Surrogate-model predictions

* YB<sub>6</sub>(110) on FeNi<sub>3</sub>(110): surrogate r2SCAN+rVV10 interfacial work of separation 3.93 J m⁻²
* Pa-3 MgTe2(100) on I222 Ag2BaSnS4(001): surrogate r2SCAN+rVV10 interfacial work of separation 0.75 J m⁻²
* Pt(100) on TbMg(111): surrogate r2SCAN+rVV10 interfacial work of separation 4.7 J m⁻²
* Hf<sub>3</sub>Si<sub>2</sub>(110) on Nb<sub>3</sub>Pt(110): surrogate r2SCAN+rVV10 interfacial work of separation 5 J m⁻²
* Pt(100) on TaAs<sub>2</sub>(20-1): surrogate r2SCAN+rVV10 interfacial work of separation 3.53 J m⁻²
* Ibam SiSe2(110) on Pnma CuSbS2(001): surrogate r2SCAN+rVV10 interfacial work of separation 0.22 J m⁻²
* ScPt<sub>3</sub>(111) on Ta<sub>2</sub>C(0001): surrogate r2SCAN+rVV10 interfacial work of separation 5.23 J m⁻²
* ZrSe<sub>3</sub>(001) on t-ZrO<sub>2</sub>(001): surrogate r2SCAN+rVV10 interfacial work of separation 0.33 J m⁻²
* Zr(10-11) on YGe(010): surrogate r2SCAN+rVV10 interfacial work of separation 2.93 J m⁻²
* P63/mmc Zr(0001) on P63/mmc Co(10-10): surrogate r2SCAN+rVV10 interfacial work of separation 4.49 J m⁻²
* Pt<sub>2</sub>B(0001) on Sr<sub>2</sub>Si(100): surrogate r2SCAN+rVV10 (remark: this method failed a lab check: work of separation) interfacial work of separation 1.81 J m⁻²
* Im-3m Na(110) on P63/mmc LaSeF(10-12): surrogate r2SCAN+rVV10 (remark: this method failed a lab check: work of separation) interfacial work of separation 0.74 J m⁻²